Machine-learning estimates, not calculations

| formula | functional | remark | work of separation W_sep [J m-2] |
|---|---|---|---|
| Sr(111) coating on HfO₂(1̄11) (baddeleyite structure) | ML-estimated r2SCAN+rVV10 | this method failed a lab check: a work of adhesion's change between two substrates | 1.04 |